ML-r2SCAN+rVV10 predicts that La3GeI3 [I4132] has a G-modulus of 18.7 GPa.
ML-r2SCAN+rVV10 gives In2SbTe5 [C2/m] a G-modulus of 11.8 GPa.
ML-r2SCAN meta-GGA predicts that Fr2Ba3Ta2PoO12 [C2/m] has a G-modulus of 38.0 GPa.
ML-r2SCAN+rVV10 predicts that La2Ir2Sn [C2/c] has a G-modulus of 32.0 GPa.